Machine-learning estimates, not calculations

Calculations on sodium (110)/rock salt-type sodium chloride (001) with ML-estimated r²SCAN+rVV10 (remark: this method failed a lab check: a work of adhesion's change between two substrates) yield a work of separation W_sep of 0.19 J m⁻².